Properties predicted by machine learning

Task: estimate the ML-r2SCAN+U result for the (110) surface plane of chromium trifluoride [No. 221] (from the bulk band edges).
Answer: ionization potential 9.46 eV

Task: estimate the ML-r2SCAN+rVV10 result for amorphous Si₂₀Se₈₀ (remark: a learned potential made the glass).
Answer: Young's modulus of elasticity 11.3 GPa

Q: What does ML-r2SCAN+rVV10 give for MgCd2ZnS4 [I-4]?
A: The isotopically pure average lattice thermal conductivity at 300 K (r2SCAN, BTE) is 7.9 W m⁻¹ K⁻¹.

Task: estimate the ML-PBEsol result for Al₃Ru₄Fe [No. 123].
Answer: bulk resistivity at room temperature 20.3 μΩ-cm

Q: What does ML-r2SCAN give for Ga₂VTa₄O₁₃ [No. 15]?
A: The effective mass of electrons is 3.1 m₀.

Q: What does ML-r2SCAN+U give for MnTa₃V₄O₁₆ [No. 160]?
A: The estimated VBM–CBM gap is 0.37 eV.

Task: estimate the ML-r2SCAN+rVV10 with HSE06 band edges result for AuBr(001) (P4₂/ncm) deposited on GaAs(111)A (F4̄3m), fit 2.
Answer: valence-band edge of AuBr above that of GaAs -1.30 eV

Q: What does ML-r2SCAN give for Co₃Cr deposited on amorphous ZrO₂ (remark: a learned potential made the glass; this method failed a lab check)?
A: The WF_eff is 4.33 eV.

Q: What does ML-r2SCAN give for CdMgS₂O₈ [No. 141]?
A: The hole mass is 3.02 m₀.

Task: estimate the ML-PBEsol result for NaTh2C3N6 [C2/c].
Answer: E_form -0.79 eV per atom

Task: estimate the ML-r2SCAN+U result for La4MgTi3O12 [P-1].
Answer: modulus of rigidity (G) 76 GPa

Task: estimate the ML-r2SCAN result for the (10-10) surface of K2Sr6PuRuO12 [P63mc] (from the bulk band edges).
Answer: ionization potential 2.83 eV

Task: estimate the ML-r2SCAN+rVV10 result for ordered Mg₀.₁₂₅Zn₀.₈₇₅Se [No. 156].
Answer: modulus of rigidity (G) 26.5 GPa

Task: estimate the ML-r2SCAN+rVV10 result for the Mg(0001)/single-layer MoS₂ junction.
Answer: work per unit area to rigidly separate the interface 0.64 J m⁻²

Q: What does ML-r2SCAN+rVV10 with HSE06 band edges give for the Tl(0001)–SrO-terminated SrTiO₃(001) (cubic perovskite structure) interface?
A: The Schottky barrier height for electrons is 1.08 eV.

Q: What does ML-HSE06 give for Al₃LaO₆ [No. 15]?
A: The estimated VBM–CBM gap is 5.77 eV.